Machine-learning estimates, not calculations

| crystal | theory | remark | W_sep [J/m^2] |
|---|---|---|---|
| P-3m1 SrMg2N2(10-11) on R-3m NaLuS2(10-14) | estimated r2SCAN+rVV10 | - | 0.66 |
| cubic Nb3Pt(100) covered by α-Co2Si(001) | estimated r2SCAN+rVV10 | - | 4.67 |
| R-3m Sb(0001) on Fm-3m Cs2SnCl6(111) | estimated r2SCAN+rVV10 | this method failed a lab check: work of separation | 0.23 |
| monoclinic alumina(100) covered by matlockite-type neodymium oxychloride (001) | estimated r2SCAN+rVV10 | - | 0.32 |